Approximate values: calculated results with some random noise added.

The approximate r²SCAN value of the metastable trap level E_t − E_v (-3/-2) for Ga replacing Al next to Zn replacing Al in alpha-alumina (R3̄c) (remark: some electrons of Ga_Al–Zn_Al(-3) may be the host's own) is about 6.5 eV.
Modelling Cd replacing Ga next to a P vacancy in zinc-blende gallium phosphide (F4̄3m) with approximate HSE, one finds that the metastable trap level E_t − E_v (+1/+2) is about 0.7 eV.
With the approximate HSE functional, the metastable trap level E_t − E_v (+2/+3) for Al replacing Zn next to an O vacancy in zincite (zinc oxide) works out to about 2.08 eV.
As for B on Be's site next to a vacancy of Be in wurtzite BeO (P63mc), the metastable trap level E_t − E_v (-3/-2) with approximate HSE comes out at 7.27 eV.
